Formula & Method & Remark & n-type Schottky barrier [eV] \\
\hline
NbPtSi on BP(110) & ML-r2SCAN with HSE06 band edges & this method failed a lab check & 1.37 \\
InAlAs$_{2}$(110) contacted by TiNi & ML-r2SCAN with HSE06 band edges & this method failed a lab check & 0.34 \\